Nb2HfP (space group Cmcm) by ML-r2SCAN meta-GGA -> formation energy -0.82 eV per atom
V4AuAlC2 (space group P-6m2), (11-26) surface by ML-r2SCAN meta-GGA -> work function 4.11 eV